Neural-network predictions for real and hypothetical materials

In0.375Ga0.625As/In0.5625Al0.4375As0.9375P0.0625 on Al0.5Ga0.5Sb(001) | ML-HSE06+SOC (remark: this method failed a lab check) | conduction band lineup (In₀.₅₆₂₅Al₀.₄₃₇₅As₀.₉₃₇₅P₀.₀₆₂₅ measured from In₀.₃₇₅Ga₀.₆₂₅As): 0.50 eV